At the ML-GW (G0W0@r2SCAN) level, cubic Tc₂Pt₂BiSb in F4̄3m, cubic shows a predicted bandgap energy of 0.35 eV.
According to ML-r2SCAN+rVV10, triclinic Hg₉H₂₀Cl₂O₄Sn in P1̄, triclinic has a predicted bandgap energy of 1.04 eV.
At the ML-r2SCAN+rVV10 level, the 1L-ZrS₂/Ti₃C₂Cl₂ interface shows a work of separation without relaxation of 0.25 J/m2.
At the ML-r2SCAN with HSE06 band edges level, Gd on Zn's site in ZnGa2S4 in I-4 (in the growth that favours it most) (remark: further charges may be stable) shows a defect formation energy at mid-gap of 1.23 eV.
According to ML-r2SCAN, TaMo in P21/m (remark: without LO-TO splitting) has a highest Γ-point phonon frequency of 234 cm^-1.
According to ML-r2SCAN+rVV10, tetragonal K₃Hg₂Cl₇ in I4̄2m, tetragonal has a conduction-band effective mass of 0.45 m0.
At the ML-r2SCAN level, the (1 0 1) face of orthorhombic Y₂Pt₃Ge₅ in Ibam, orthorhombic shows an E_vac − E_F of 4.23 eV.
According to ML-r2SCAN, a film of largely disordered Hf₃Rh on HfSiO₄ (remark: a learned potential made the glass; this method failed a lab check) has a metal gate effective work function of 3.89 eV.